Surrogate-model predictions

ML-HSE06 run on beta-Ga2O3 in C2/m, Ag on Ga's site next to B on Ga's site finished: binding energy Eb (isolated defects minus complex) for Fermi energy at mid-gap = 0.46 eV
surrogate HSE06 run on diamond cubic Si in No. 227, complex of an interstitial vanadium atom and N at a substitutional site (remark: shallow levels aren't counted) finished: E_CBM - E(0/+) = 0.6 eV